Machine-learning estimates, not calculations

| crystal | system | functional | remark | result |
|---|---|---|---|---|
| theta-aluminum oxide | C_O–F_i complex | ML-estimated HSE06 | shallow levels aren't counted | transition level above valence band (-1/-2) 5.09 eV |
| monoclinic gallium(III) oxide | Cl_O–Sr_Ga complex | surrogate HSE06 | - | binding energy (positive if they attract) (Cl_O(+1) + Sr_Ga(0) → Cl_O–Sr_Ga(+1)) 0.25 eV |